The following values are all machine-learning estimates of the named functional's results, rather than calculations or measurements. Some random noise has been added.

The ML-predicted r2SCAN work of separation after relaxation for Pt(001) in contact with Pd$_{2}$Si(11$\bar{2}$1) across an interface containing 7.5e14 N atoms per square centimetre (remark: not checked against measurements) is 1.7 J/m2.
Density functional theory with ML-predicted r²SCAN+rVV10 puts the work of adhesion (energy per area to part the interface into relaxed surfaces, leaving the impurity where the energy is lower) for the Nb(110)/baddeleyite-type HfO$_{2}$($\bar{1}$11) interface after the addition of Ti impurities at 1.3e15 cm⁻² (remark: this method failed a lab check: a work of adhesion's change between two substrates) at about 2.66 J/m2.
[ML-predicted r²SCAN+rVV10] The relaxed interfacial work of separation for Sn(100) deposited over S at 0.80 monolayer coverage on Nb-ended Nb$_{2}$AlC(0001) (remark: this method has passed no lab check, and failed one on pairs that react) is 0.4 J/m2.
ML-predicted r2SCAN puts the relaxed work of separation (cost per unit area of detaching the film, with the impurity on the more favourable face) for Nb(110) bonded to PtCoO$_{2}$(01$\bar{1}$2) with S at 6.5 atoms per nm² in between (remark: not checked against measurements) at about 0.6 J/m2.
According to ML-predicted r2SCAN, the work of adhesion (energy per area to part the interface into relaxed surfaces, leaving the impurity where the energy is lower) for Ag(001) on MgF$_{2}$(110) with H impurities at 1.0e15 cm⁻² where the two meet (remark: not checked against measurements) equals about 0.15 J/m2.
The entry for the interface between Os(0001) and MoN(0001) containing 10.6 atoms/nm² of S (remark: not checked against measurements) records the ML-predicted r2SCAN relaxed separation work as 0.66 J/m2.
For an overlayer of In(101) on Al-ended LiAlO$_{2}$(101) with O at 0.89 monolayer coverage at the buried interface (remark: not checked against measurements), the relaxed separation work expected from ML-predicted r2SCAN is 2.3 J/m2.
At the ML-predicted r2SCAN level, the work of separation (relaxed separated slabs minus the joined interface, per unit area, with the impurity on its preferred side) for the CuAu(101)-on-Si-ended La$_{2}$SiO$_{5}$(010) interface carrying 6.5 Mn atoms per square nanometre (remark: not checked against measurements) is 0.91 J/m2.
